# Surrogate-model predictions for possibly hypothetical materials

ML-DD-RSH-CAM run on Zn2SnSe4 (I-4), In on Sn's site (remark: further charges may be stable) finished: transition level above valence band (0/-1) = 0.31 eV
ML-r2SCAN run on amorphous Al0.65Ti0.3Hf0.05O1.675 (remark: a learned potential made the glass) finished: static dielectric constant = 14.0
ML-r2SCAN run on MnNi2P (Pnma), (001) surface finished: surface energy = 1.77 J/m2
ML-r2SCAN+rVV10 run on Li2BaSi (Pmmn), Li and Si on each other's sites, charge: 0 finished: energy to exchange two nearby atoms = 1.35 eV
ML-r2SCAN+rVV10 run on amorphous Ca19Sb55Se26 (remark: a learned potential made the glass) finished: density = 5.24 g/cm³
ML-r2SCAN run on crystalline HfWC2 on an a-HfSiO4 substrate (remark: a learned potential made the glass; this method failed a lab check) finished: effective work function = 4.25 eV
an ML model of a dielectric-dependent hybrid+SOC run on strontium hafnate/PbZr0.25Ti0.75O3 heterojunction on a (001) SrHf0.75Ti0.25O3 substrate (remark: this method failed a lab check) finished: electron barrier from the first layer into the second = -2.50 eV
ML-r2SCAN+rVV10 with HSE06 band edges run on Sn2CdBeAs4 (#82), Al_Sn, in the growth that favours it most (remark: further charges may be stable) finished: formation energy with Fermi level in mid gap = 0.10 eV
ML-r2SCAN run on BiAg2Nb6Sr14As12 (111) surface (#225) finished: work function = 2.94 eV
ML-r2SCAN run on a-SiO2/a-HfO2 (oxide layer: 75% Ga + 25% Hg) (remark: a learned potential made the glass; this method failed a lab check; the HfO2 is largely crystalline) finished: threshold shift = -0.292 V
ML-r2SCAN run on GaTi3C (#63) finished: phonon-limited resistivity at 300 K = 33.9 μΩ cm
ML-r2SCAN+rVV10 run on C2H5PO (#14) finished: hole mass = 5.0 m_e
ML-r2SCAN run on VTi2Ta2C4 (#164) finished: energy of formation = -0.80 eV/atom
ML-r2SCAN run on a-SiO2/a-HfO2 (oxide layer: 75% U + 25% Pr) (remark: a learned potential made the glass; this method failed a lab check; the HfO2 is largely crystalline) finished: threshold shift = -0.248 V
ML-r2SCAN run on ScPS (102) surface (#62), from the bulk band edges finished: ionization energy = 5.01 eV
ML-r2SCAN run on amorphous SiO2/HfO2 with an oxide layer of 75% P and 25% Nd (remark: a learned potential made the glass; this method failed a lab check; the HfO2 is largely crystalline) finished: threshold shift = -0.495 V
ML-r2SCAN+U run on Fe2Ta2Ca3Ba3S14 (#107) (remark: without LO-TO splitting) finished: top optical phonon = 460 cm-1
ML-r2SCAN+rVV10 with HSE06 band edges run on Fm-3m CeO2(111) on Fdd2 Ba3P4(110) finished: valence offset (film less substrate) = -2.55 eV
ML-r2SCAN run on Na4PbBi2O6 (C2), at 300 K finished: isotopically pure lattice thermal conductivity = 1.44 W/(m K)
ML-r2SCAN with hybrid band edges run on a-Si0.6Zr0.4O2/1L-MoS2 interface (remark: a learned potential made the glass; this method failed a lab check) finished: electron barrier = 2.40 eV
ML-r2SCAN run on Cu5LaSi (#63) finished: plasma frequency = 4.02 eV
ML-r2SCAN+rVV10 with HSE06 band edges run on P4/nmm BiOCl(001) on P-4m2 InGaP2(112) [zincblende (110)] finished: valence offset (film less substrate) = -2.89 eV
ML-HSE06 with spin-orbit coupling where it matters, over all directions run on SrSe (strontium selenide) (#156) finished: mean electron mass = 0.44 m_e
ML-HSE06+SOC run on germanium/GaAsP (P fraction 0.4375) heterojunction on a (001) ZnSe substrate (remark: this method failed a lab check) finished: hole barrier from the first layer into the second = 0.72 eV